ML estimates for materials that may not exist (not calculations).

When Ta6CrRu [I4/mmm] is calculated with ML-DFT (r2SCAN), the formation enthalpy is -0.14 eV atom⁻¹.

We ran ML-r2SCAN+U on the Ni–Mn antisite pair in nickel manganite [I4_1/amd] (charge: 0) and found that its formation energy of a close antisite pair is 0.50 eV.

We ran ML-r2SCAN+rVV10 with HSE06 band edges on a film of P4/mmm PdHg (101) on P-3m1 Ag2BaS2 (0001) (remark: this method failed a lab check) and found that its n-type barrier height is 0.82 eV.

We ran ML-hybrid DFT (HSE06) on CaGeAs2 [I-42d] and found that its optical permittivity ε_opt is 9.6.

We ran ML-DFT (r2SCAN) on a neutral Co vacancy in CaCoGa2Al4 [P4/mmm] (Co-rich) and found that its formation energy is 2.28 eV.

We ran ML-DFT (r2SCAN) on YCoZn5 [P4/mmm] and found that its room-temperature resistivity is 26.9 μΩ cm.

We ran ML-DFT (r2SCAN) on TlAs3Te6 [P4/mbm] and found that its predicted electronic band gap is 0.15 eV.

When Mg2PbGaP4 [I-4] is calculated with ML-r2SCAN+rVV10, the formation enthalpy is -0.28 eV atom⁻¹.